# Values estimated by a neural network for known or invented materials (not calculations)

At the ML-r²SCAN level, the (112) face of tetragonal Al4Co4Pa2WY4 [P-4m2] shows a work function φ of 3.44 eV. At the ML-GGA-PBEsol level, the (101) face of monoclinic NiSi2Sr2V [P2_1/m] shows a work function φ of 2.59 eV.